Neural-network predictions for real and hypothetical materials (not calculations).

With ML-HSE, we obtain for K2SrHgSbAs (space group Pmc21) an estimated minimum vertical gap between the valence and conduction bands of 0.5 eV. With ML-r²SCAN+rVV10 shifted to the HSE06 gap, we obtain for La2SeS2 (space group I212121) a refractive-index anisotropy at 589 nm of 0.04. With ML-r²SCAN, we obtain for orthorhombic CaGe2Pd4 (space group No. 70) a total density of states (TDOS) at E_F of 0.43 per eV per atom. Calculations on monoclinic Ti3Pt2Ga2 (space group No. 12) with ML-r²SCAN yield a cohesive energy including spin-orbit coupling of 5.0 eV/atom. Calculations on rhombohedral AsNb2CrTe8 (space group No. 160) with ML-r²SCAN+rVV10 yield a net magnetic moment μ of 0.00 μB/atom. Calculations on tetragonal BaY5 (space group No. 123) with ML-r²SCAN yield a total density of states (TDOS) at E_F of 0.9 per eV per atom. Calculations on orthorhombic K2[In(OH)3](C2O4) (space group No. 62) with ML-r²SCAN+rVV10 yield a mean sound speed of 2.4 km s⁻¹. Calculations on YRhPdGe2 (space group Cmcm) with ML-r²SCAN yield an elastic stiffness C13 of 115 GPa. With ML-r²SCAN, we obtain for orthorhombic CsBeCrS3 (space group No. 63) (T = 300 K) a heat-capacity-weighted mean anharmonic linewidth relative to frequency (%) of 1.2. With ML-r²SCAN, we obtain for monoclinic Pd8Al2S (space group No. 12) a Young's modulus of 102 GPa. Calculations on orthorhombic La3Au2Al2 (space group No. 71) with ML-r²SCAN yield an elastic stiffness C33 of 86 GPa. Calculations on tetragonal CaRhZnGe2 (space group No. 119) with ML-r²SCAN yield a mean atomic volume of 18 Å³/atom. With ML-r²SCAN, we obtain for monoclinic In3Si2Ag3GeS12 (space group No. 11) a mean LO phonon frequency ω_LO of 24 meV. With ML-HSE, we obtain for triclinic Cu4In3AlSe8 (space group No. 1) an estimated band gap with SOC of 1.0 eV. With ML-r²SCAN, we obtain for triclinic Sb32O47Te (space group No. 1) a r2SCAN E_g w/o SOC of 2.5 eV. Calculations on orthorhombic Ca2Pd5Pt5 (space group No. 47) with ML-r²SCAN yield a volume-specific absorption cross-section σ_abs/V of a small sphere in H₂O (700–1350 nm) of 3.9 μm²/μm³.